Estimated by a model fitted to DFT

## ordered Hf0.5Zr0.5O2 (Pc), complex of a Re atom occupying a Hf lattice site and a Ga atom occupying a Hf lattice site (Re(Hf)–Ga(Hf)), alloy in an ordered configuration
ML-HSE06 results
binding energy (positive if they attract) (Ga_Hf(-1) + Re_Hf(0) → Ga_Hf–Re_Hf(-1)): 0.09 eV

## InGaZnO4 (P2/m), complex of a S atom occupying an O lattice site and a Ba atom occupying a Ga lattice site (S(O)–Ba(Ga)), alloy in an ordered configuration
ML-HSE06 results
binding energy (positive if they attract) (Ba_Ga(+1) + S_O(+2) → Ba_Ga–S_O(+3)): 2.31 eV

## Ga2O3 (C2/m), As interstitial migration, β-phase, charge state -1
ML-HSE06 results
migration barrier: 0.44 eV

## zinc-blende GaAs (F-43m), N on As's site next to W on Ga's site
estimated HSE06 results
binding energy (positive if they attract) (between neutral defects): 0.54 eV

## ferroelectric orthorhombic HfO2, complex of a Te atom occupying an O lattice site and a Lu atom occupying a Hf lattice site (Te(O)–Lu(Hf))
estimated HSE06 results
remark: shallow levels aren't counted
transition level above valence band (+7/+5): 0.63 eV

## rutile SnO2 (P42/mnm), Ti on Sn's site next to interstitial Fe
ML-predicted HSE06 results
remark: shallow levels aren't counted
transition level above valence band (+1/0): 2.8 eV

## baddeleyite (ZrO2), complex of an interstitial Co atom and a F atom occupying an O lattice site (Co(i)–F(O))
ML-predicted HSE06 results
binding energy (positive if they attract) (F_O(+1) + Co_i(+2) → F_O–Co_i(+3)): -0.39 eV

## diamond cubic Si (Fd-3m), complex of an interstitial Cu atom and substitutional Pd (Cu(i)–Pd(Si))
estimated HSE06 results
binding energy (positive if they attract) (Fermi level at the conduction band's bottom): 1.05 eV

## BeO (P6_3mc), diffusion of O-site Cl via O vacancies, wurtzite, charge state +3
estimated r2SCAN results
migration barrier: 2.8 eV

## 2H-AlN, complex of an interstitial Mn atom and a C atom occupying a N lattice site (Mn(i)–C(N))
surrogate HSE06 results
binding energy (positive if they attract) (C_N(+1) + Mn_i(+2) → C_N–Mn_i(+3)): 2.3 eV

## wurtzite ZnO (P63mc), Sc on Zn's site next to Ti on Zn's site
surrogate HSE06 results
remark: shallow levels aren't counted
transition level above valence band (+3/+2): 1.85 eV

## rutile GeO2, complex of a Zr atom occupying a Ge lattice site and antisite O on the Ge sublattice (Zr(Ge)–O(Ge))
surrogate HSE06 results
binding energy (positive if they attract) (Fermi level at the conduction band's bottom): 1.11 eV

## alpha-quartz SiO2, complex of a Sr atom occupying a Si lattice site and a B atom occupying a Si lattice site (Sr(Si)–B(Si))
ML-HSE06 results
binding energy (positive if they attract) (Fermi level at the conduction band's bottom): -1.16 eV

## wurtzite GaN (P6_3mc), complex of a Ga-site vacancy and a Mg atom occupying a Ga lattice site (V(Ga)–Mg(Ga))
estimated HSE06 results
binding energy (positive if they attract) (Mg_Ga(-1) + v_Ga(-3) → Mg_Ga–v_Ga(-4)): -1.33 eV

## bixbyite In2O3, complex of the O self-interstitial and a P atom occupying an In lattice site (O(i)–P(In))
surrogate HSE06 results
binding energy (positive if they attract) (P_In(+2) + O_i(0) → P_In–O_i(+2)): 0.93 eV

## 4H-SiC (P6_3mc), complex of a Cl atom occupying a C lattice site and a Cl atom occupying a C lattice site (Cl(C)–Cl(C))
surrogate HSE06 results
binding energy (positive if they attract) (Cl_C(0) + Cl_C(+1) → Cl_C–Cl_C(+1)): 1.04 eV